In place of calculations or measurements, all entries below give a machine-learned model's estimate of what the named method would yield. Some random noise has been added.

Evaluating the segregation energy (energy change on moving the dopant from inside the semiconductor to its most stable interface site) for one niobium atom in an interstitial position at the junction of CaGe and SiGe (100) (remark: an idealized interface) with estimated DFT-r2SCAN gives -0.5 eV.
The estimated DFT-r2SCAN best-site segregation energy (interface minus semiconductor interior) for carbon occupying one Si site at the buried interface of Mo$_{3}$Ge-covered Si (100) (remark: an idealized interface) is -0.6 eV.
In the estimated DFT-r2SCAN description of a single selenium atom replacing Ge at the interface between Al and Ge (100) (remark: an idealized interface), the interfacial segregation energy (energy at the preferred interface site, taking the semiconductor interior as zero) is about -2.30 eV.
The interface segregation energy (lowest-energy interface site minus semiconductor bulk site) for the NiSb (NiAs type)/Ge (100) interface with one chromium atom in an interstitial position (remark: an idealized interface), according to estimated DFT-r2SCAN, is -2.64 eV.
Estimated segregation energy (dopant energy at the best interface site minus that inside the semiconductor) for interstitial chromium at the buried interface of CaGe (CrB type)-covered Si (100) (remark: an idealized interface) (estimated DFT-r2SCAN): -0.7 eV.
The estimated DFT-r2SCAN data give the segregation energy per atom (most stable interface position minus a position inside the semiconductor) for an interstitial niobium atom at the interface of Si (110) with an overlayer of PtSn (remark: an idealized interface) as about -1.8 eV.
For the interface segregation energy of the W$_{5}$Si$_{3}$/Si (111) heterointerface hosting an extra tantalum atom between lattice sites (remark: an idealized interface), estimated DFT-r2SCAN yields -3.3 eV.
With estimated DFT-r2SCAN, the segregation energy (negative when the best interface site is more stable than a site inside the semiconductor) for the Ba (bcc)/Si (100) heterointerface hosting an extra gold atom between lattice sites (remark: an idealized interface) is -4.4 eV.
This section concerns one silver atom in an interstitial position placed at the Ni$_{3}$Ge-on-Si (100) interface (remark: an idealized interface), whose dopant segregation energy (best interface site relative to the semiconductor interior, negative if the interface is preferred) in estimated DFT-r2SCAN is -1.2 eV.
The interface segregation energy (lowest-energy interface site minus semiconductor bulk site) obtained with estimated DFT-r2SCAN for an extra copper atom between lattice sites at the boundary between Si (111) and a film of Pt$_{2}$Si (remark: an idealized interface) is about -1.4 eV.
Using estimated DFT-r2SCAN, we find that the minimum segregation energy (interface minus semiconductor interior, at the most favourable site) for antimony on a host lattice site at the interface that Si (110) forms with VNi$_{3}$ (remark: an idealized interface) is -0.7 eV.
In estimated DFT-r2SCAN, the interface segregation energy (referenced to the dopant inside the semiconductor, negative if the best interface site attracts it) associated with the Li_i defect in the interfacial region of TaGe$_{2}$/Si (110) (remark: an idealized interface) is -0.8 eV.
